Output of a DFT surrogate

compound; space group; system; theory; remark; result
B3VZr; Cmcm, #63; -; ML-r2SCAN, quasi-harmonic to first order; -; mean linear thermal expansion at 300 K by r2SCAN 5.3 10⁻⁶/K
(101) FeY surface; P4/mmm, #123; -; ML-RPBE; -; adsorption energy of H by RPBE -0.75 eV
CuS7SiSm3; P63, #173; -; ML-r2SCAN+rVV10; 4f levels left out; estimated band gap 1.98 eV
HgZnS2; P-4m2; S on Zn's site; ML-DD-RSH-CAM; further charges may be stable; transition level above valence band (+1/0) 0.87 eV
AlBa5Ga2Zn4Zr4; R-3m, #166; -; ML-r2SCAN; -; plasma frequency 1.96 eV
AgGaSn; Cm, #8; -; ML-r2SCAN; -; estimated band gap 0.00 eV
melt-quenched amorphous As44S56 (at.%); -; -; an ML model of a learned potential; -; density 3.06 g/cm³
Te4Zr; P4/mcc, #124; -; ML-r2SCAN; -; resistivity at 300 K 84 μΩ cm
Cu6NiRh; P4/mmm, #123; -; ML-r2SCAN; -; energy of formation 0.03 eV per atom
a-Al2O3 covered by Mo3N; -; -; ML-r2SCAN; a learned potential made the glass; unrelaxed work of separation 1.92 J/m²
H20C7Se4N7; C2/m, #12; -; ML-r2SCAN+rVV10; -; shear modulus 7.1 GPa
LiNO2; Cm; N and O on each other's sites, charge: 0; ML-r2SCAN; -; energy to exchange two nearby atoms 3.90 eV
F7Na2SSc; Imma, #74; -; ML-r2SCAN+U; -; hole mass 7.1 m_e
Mn2MoO6Zn; R3, #146; -; ML-r2SCAN+U; -; hole mass 3.04 m_e
SrCaYTaO6; P-1; -; ML-HSE06; -; electronic permittivity 3.82
(-121) Ag9Cu31 surface; P1, #1; -; ML-r2SCAN; -; work function 4.64 eV
(In,Na)O_x-inserted amorphous SiO2/HfO2 (inserted cations: 50% In, 50% Na); -; -; ML-r2SCAN; "a learned potential made the glass; this method failed a lab check; the HfO2 is largely crystalline"; threshold shift -0.976 V
CdHfP2; P3m1, #156; Li_Cd; ML-HSE06; further charges may be stable; transition level above valence band (0/-1) 0.00 eV
CaIn2S4; P21; -; ML-r2SCAN; -; shear modulus 14.9 GPa
(111) Au3V surface; Pm-3m, #221; -; an ML model of the study of adsorption in HSE06 (starting from r2SCAN's structures); -; adsorption energy of O by HSE06 -0.35 eV
(100) As8Ga6SnZn surface; F-43m, #216; -; ML-r2SCAN; -; surface energy 0.89 J/m²
junction between InAs1−xSbx (x = 0.0625) and AlP1−xSbx (x = 0.625), strained to In0.4375Al0.5625P (001); -; -; ML-HSE06 + SOC; this method failed a lab check; electron barrier from the first layer into the second 0.59 eV
(10-11) Al2Hf surface; P6222, #180; -; ML-r2SCAN; -; work function 4.26 eV
melt-quenched amorphous (HfO2)0.386(GeO2)0.318(Nb2O5)0.136(SrO)0.159; -; -; ML-r2SCAN+rVV10; a learned potential made the glass; formation energy -2.91 eV/atom